Estimates for ideal, clean interfaces

Compound	Functional	Remark	Ideal work of separation [J/m^2]
Im-3m V(110) on Imma NiFe2O4(100) [spinel (110)]	surrogate r2SCAN+rVV10	this method failed a lab check: work of separation	3.56